Estimates, from a fitted model

The ML-estimated enthalpy of formation of V$_4$Ge$_5$ [Pna2$_1$, orthorhombic] is of order -0.30 eV/atom.
Answer: the room-temperature ML-estimated Debye temperature of SiB$_2$Rh$_5$ is 460 kelvin.
Recall: the ML-estimated thermal conductivity λ of CdSm$_2$Si$_2$ is 9.5 W/(m K).
The accepted ML-estimated thermal conductivity of YbZn2Te2 is 1.32 W/(m K).
Typical value at room temperature, ML-estimated Debye temperature of CeAl$_{1.43}$Si$_{0.57}$: 430 K
Likewise, MgRb4Pt2Cl10 possesses an ML-estimated formation enthalpy of -1.7 eV/atom.
material=Ir$_2$MgO$_4$, property=ML-estimated band-gap energy, value=2.51 electronvolts
Re: ML-estimated highest Γ-point phonon frequency of Rb2TiF6
It's 621 cm⁻¹.
Panel (b): CuF, room-temperature ML-estimated bulk modulus K 29.6 GPa.
Bi$_2$TlSe$_4$I has an ML-estimated band gap of 0.98 electron volts at room temperature.
pretty sure the ML-estimated Young modulus of Pr3As2C2N3 is 102 GPa
props['K2CoSe2O6']['ML-estimated mean atomic volume'] = '15.22 Å³'